{"formula": "Sc3Ag4Sn4", "sg": "Immm", "case": "(114) surface", "xc": "ML-DFT-r2SCAN", "work function [eV]": 4.3}